{"formula": "Zn2MnGeTe2Se2", "sg": "Fmm2", "xc": "ML-r²SCAN shifted to the HSE06 gap", "onset of direct absorption at 1 per μm [eV]": 1.7}
{"formula": "NiZn4O5", "sg": "I-4", "case": "at 300 K", "xc": "ML-r2SCAN", "median lifetime (heat carriers) [ps]": 37}
{"formula": "Pt6Au5In", "sg": "P2/m", "xc": "ML-r2SCAN", "interband ε2 (5 eV)": 5.6}
{"formula": "TmWSi3", "sg": "Cmmm", "xc": "ML-r2SCAN", "sunlight absorbed by an opaque piece [%]": 49}